Machine-learning estimates for known or invented materials (not first-principles results)

We ran ML-r2SCAN+rVV10 on Zr$_2$Se$_5$ (Cmcm, orthorhombic) and found that its predicted VBM–CBM gap is 0.20 eV.
We ran ML-r²SCAN on GaNa$_2$KO$_3$ (Pnma, orthorhombic) and found that its m$_e$* is 0.39 m_0.